C9H11AlO2Mo in P-1, triclinic; ML-r2SCAN+rVV10; electron effective mass 10.1 mₑ